Crystal, Space group, System, Theory, Median relaxation time of heat-carrying phonons [ps]
BaBi2NiO5, "Immm, no. 71", absolute temperature 300 K, ML-r2SCAN+U, 3.05